Surrogate-model predictions

At the estimated HSE06 level, Hf substituting for Ga paired with Li on the Ga site in wurtzite GaN (remark: shallow levels aren't counted) shows a transition level above valence band (0/-1) of 0.73 eV.
At the ML-estimated HSE06 level, a single Mo atom replacing Zn in the first coordination shell of the In-on-Zn substitution in zincite (ZnO) shows a pair binding energy (In_Zn(+1) + Mo_Zn(+2) → In_Zn–Mo_Zn(+3)) of -0.87 eV.
At the ML-estimated HSE06 level, the N interstitial next to the Pd-on-Si substitution in silicon (remark: shallow levels aren't counted) shows a +1/0 charge-state transition energy above the VBM of 0.38 eV.
According to ML-predicted HSE06, P on interstitial sites with charge 0 in germanium has a kinetic barrier to long-range diffusion of 0.47 eV.
At the ML-estimated r2SCAN level, N(i) with charge -1 in InP [F-43m] (zinc-blende) shows a migration barrier of 1.6 eV.
According to ML-predicted HSE06, N on the C site paired with an extra, interstitial Be atom in 4H-SiC has a binding energy (positive if they attract) (N_C(+1) + Be_i(0) → N_C–Be_i(+1)) of 0.39 eV.
At the ML-r2SCAN level, the Pd_N-V_N pair in ZrN [Fm-3m] (rock-salt) shows a diffusion barrier of 4.09 eV.
At the ML-predicted r2SCAN level, migration of interstitial Si in TiO2 [I41/amd] (anatase, charge 0) shows a hopping barrier for long-range diffusion of 1.2 eV.
At the ML-HSE06 level, a copper atom at an interstitial site beside copper in place of one scandium atom in C-type Sc2O3 shows a stabilization energy of the pair in Cu_Sc(-1) + Cu_i(+2) → Cu_Sc–Cu_i(+1) of 1.6 eV.
According to ML-estimated r2SCAN, the +1 state of Mn in interstitial configuration in orthorhombic Si2N2O has a hopping barrier for long-range diffusion of 0.37 eV.
According to estimated r2SCAN, N-site Cl with an adjacent N vacancy, q = +3 in BN (hexagonal) has a migration barrier of 5.22 eV.
According to surrogate HSE06, one W atom in place of a host Hf atom as a nearest neighbour of a single Ni interstitial in monoclinic HfO2 [P21/c] has a binding energy (positive if they attract) (between neutral defects) of 0.48 eV.
At the surrogate HSE06 level, a K_W substitution next to selenium on the sulfur site in bulk 2H-WS2 (remark: shallow levels aren't counted) shows a 0/-1 level relative to the VBM of 0.33 eV.
According to ML-estimated HSE06, Cd on Ga's site next to Ga on Zn's site in InGaZnO4 [P2/m] (an ordered alloy) (remark: shallow levels aren't counted) has a thermodynamic +1/0 level above the valence band of 0.28 eV.
According to estimated r2SCAN, the H_Ta–V_Ta complex in Ta [Im-3m] (bcc) has a migration energy of 0.72 eV.
According to ML-estimated HSE06, the nearest-neighbour pair of the In monovacancy and Si at a site normally held by O in bixbyite In2O3 has a binding energy (positive if they attract) (Fermi level at the conduction band's bottom) of 4.27 eV.
At the surrogate HSE06 level, interstitial N directly beside the B-on-C substitution in C [Fd-3m] shows a charge-neutral pair binding energy of 3.34 eV.
At the surrogate HSE06 level, mobile interstitial Fe, q = 0 in ZrO2 (tetragonal) shows an energy barrier for diffusion (excluding formation) of 1.09 eV.
According to estimated HSE06, the 1NN complex of the K-on-Ga substitution with Si on the As sublattice in CuAu-I ordered InGaAs2 (an ordered alloy) (remark: shallow levels aren't counted) has a depth of the 0/-1 level below the CBM of 0.36 eV.
According to estimated HSE06, F at an interstitial site paired with one Ni atom in an interstitial position at nearest-neighbour distance in zinc-blende GaAs [F-43m] has a defect-pair binding energy for F_i(-1) + Ni_i(+1) → F_i–Ni_i(0) of 0.57 eV.
According to ML-estimated HSE06, an extra, interstitial Fe atom beside a Be_Ge substitution in rutile GeO2 (remark: shallow levels aren't counted) has a transition level for +2/+1 relative to the VBM of 0.41 eV.
At the estimated HSE06 level, Mg substituting for Al with the Mn-on-Al substitution as its nearest neighbour in wurtzite AlN shows a binding energy (positive if they attract) (Mg_Al(-1) + Mn_Al(+1) → Mg_Al–Mn_Al(0)) of 0.68 eV.
At the ML-predicted HSE06 level, a Ga atom occupying a N site paired with a Mn atom at an interstitial site in β-Si3N4 (remark: shallow levels aren't counted) shows a ε(+2/+1) measured down from the conduction band edge of 4.17 eV.
At the surrogate HSE06 level, the P_Ca-O_i complex in CaF2 [Fm-3m] (remark: shallow levels aren't counted) shows an energy of the +1/-1 transition above the valence band top of 4.43 eV.
At the estimated HSE06 level, Sr on Hf's site next to Sr on Zr's site in Hf0.5Zr0.5O2 in hafnia's polar orthorhombic form, with Hf and Zr in alternate (001) planes shows a reaction energy gain for Sr_Hf(+1) + Sr_Zr(0) → Sr_Hf–Sr_Zr(+1) of 0.85 eV.
At the ML-estimated HSE06 level, Al on the Cd sublattice immediately neighbouring Al at a site normally held by Cd in sphalerite-type CdTe shows a binding energy in the neutral charge state of -0.26 eV.
According to estimated HSE06, sodium substituting for aluminum paired with zinc substituting for lanthanum in rhombohedral perovskite LaAlO3 has a binding energy with pair and constituents neutral of 1.38 eV.
At the ML-predicted r2SCAN level, Se_F–V_F pair in the -2 charge state in YF3 (orthorhombic) shows a migration barrier of 2.22 eV.
At the estimated HSE06 level, the Ga_Al-Ta_Al pair in zinc-blende AlAs [F-43m] shows a binding energy (positive if they attract) (Fermi level at the valence band's top) of 0.02 eV.
At the estimated HSE06 level, Sn on Zn's site next to a vacancy of Se in cubic ZnSe shows a binding energy of the complex formed via Sn_Zn(+2) + v_Se(0) → Sn_Zn–v_Se(+2) of 1.25 eV.
At the ML-HSE06 level, the nearest-neighbour pair of interstitial Na and the O interstitial in α-quartz SiO2 (remark: shallow levels aren't counted) shows a 0/-1 ionization level above the VBM of 3.26 eV.
According to ML-HSE06, a complex of As substituting for O and a Be_Al substitution in α-Al2O3 (remark: shallow levels aren't counted) has a transition level above valence band (-1/-2) of 4.42 eV.